Calculated results with some random noise added

With approximate HSE06, we obtain for an oxygen divacancy (V_O–V_O) in ferroelectric orthorhombic HfO2 a (2+/+) level's depth below the conduction band minimum of 1.94 eV.